Sc9Cu3Sn8Ge8 [P-3m1] was studied in ML-r²SCAN, where its predicted VBM–CBM gap equals 0.00 eV.